Learned estimates of DFT results for possibly hypothetical materials

* rhombohedral CaCu4In in No. 167: ML-r2SCAN bulk modulus K 93 GPa
* orthorhombic ErZn(CN)6·4H2O in No. 63: ML-r2SCAN+rVV10 bulk modulus K 35.9 GPa
* Rh4SiAs3 in Pm: ML-r2SCAN bulk modulus K 180 GPa
* tetragonal Cl2FInV in No. 123: ML-r2SCAN+U+rVV10 bulk modulus K 51.4 GPa